# Output of a DFT surrogate for materials that may not exist

Compound & Symmetry & System & Functional & Median free path (heat carriers) [nm] \\
\hline
francium palladium fluoride Fr$_{2}$PdF$_{4}$ & P4/mmm & 300 K & ML-r2SCAN & 10 \\
K$_{2}$Ta$_{2}$Te$_{6}$P$_{2}$O$_{3}$ & R$\bar{3}$m & 300 K & ML-r²SCAN+rVV10 & 12 \\
Pb$_{2}$ZrB$_{2}$O$_{7}$ & P$\bar{4}$2$_{1}$m & 300 K & ML-r2SCAN & 8 \\
SiTeSe & C2/m & 300 K & ML-r²SCAN+rVV10 & 13 \\
Li2MoO4 & Fd-3m & at 300 K & ML-r2SCAN & 8 \\
calcium uranium oxide Ca$_{3}$UO$_{6}$ & R$\bar{3}$ & 300 K & ML-r2SCAN & 61 \\
Y$_{3}$PO$_{6}$ & Cmc2$_{1}$ & 300 K & ML-r²SCAN+U & 28 \\
Co$_{2}$(TeO$_{3}$)F$_{2}$ & Pnma & 300 K & ML-r²SCAN+U & 27 \\
scandium gold sulfide ScAuS & Pnma & 300 K & ML-r²SCAN+rVV10 & 8 \\
lithium palladium bismuth oxide LiPdBiO$_{4}$ & Imma & 300 K & ML-r²SCAN+U & 47 \\
K$_{2}$LiGaBP$_{3}$ & Pnma & 300 K & ML-r²SCAN+rVV10 & 13 \\
ZnGa$_{2}$Se$_{2}$S$_{2}$ & P1 & 300 K & ML-r2SCAN & 142 \\
TaSbPb$_{2}$O$_{7}$ & P321 & 300 K & ML-r²SCAN+rVV10 & 3.1 \\
Ca2MgSbBi & P21/m & at 300 K & ML-r²SCAN+rVV10 & 32 \\
Mo$_{2}$O$_{3}$S & P$\bar{6}$m2 & 300 K & ML-r²SCAN+rVV10 & 141 \\
radium cobalt vanadium oxide RaCo$_{2}$V$_{2}$O$_{8}$ & I4$_{1}$/acd & 300 K & ML-r²SCAN+U & 26 \\
indium gallium nitride InGa$_{4}$N$_{5}$ & R32 & 300 K & ML-r2SCAN & 296 \\
K$_{3}$PS$_{4}$ & Pnma & 300 K & ML-r²SCAN+rVV10 & 6 \\
La4Se4SO & Pmna & at 300 K & ML-r2SCAN & 16 \\
rubidium rhenium hydride Rb$_{3}$ReH$_{8}$ & I$\bar{4}$2m & 300 K & ML-r2SCAN & 15 \\
copper aluminum sulfide CuAl$_{5}$S$_{8}$ & C2 & 300 K & ML-r2SCAN & 153 \\
yttrium tungsten molybdenum oxide Y$_{3}$W$_{3}$Mo$_{2}$O$_{20}$ & C2/c & 300 K & ML-r²SCAN+U & 7 \\
Sr$_{9}$Ca$_{19}$Ge$_{3}$Pd$_{2}$N$_{20}$ & P$\bar{1}$ & 300 K & ML-r2SCAN & 21 \\
Ba$_{3}$LuO$_{3}$I$_{3}$ & Pnma & 300 K & ML-r²SCAN+rVV10 & 13 \\
HgSbF$_{5}$ & Pbcm & 300 K & ML-r2SCAN & 2.1 \\
OsSbO$_{5}$ & P2$_{1}$/c & 300 K & ML-r²SCAN+rVV10 & 87 \\
Na$_{2}$HPO$_{3}$ & P2$_{1}$/c & 300 K & ML-r2SCAN & 11 \\
Zn$_{8}$GeTe$_{2}$Se$_{4}$S$_{4}$ & P2$_{1}$/m & 300 K & ML-r²SCAN+rVV10 & 85 \\
Al2In2Ga3BiO12 & P21/c & at 300 K & ML-r2SCAN & 52 \\
rubidium magnesium beryllium telluride Rb$_{7}$MgBe$_{3}$Te$_{32}$ & P2$_{1}$/c & 300 K & ML-r²SCAN+rVV10 & 10 \\
Ba3Sr3Sb2N2 & P63/mmc & at 300 K & ML-r²SCAN+rVV10 & 6 \\
BiSF & Pnma & 300 K & ML-r²SCAN+rVV10 & 7 \\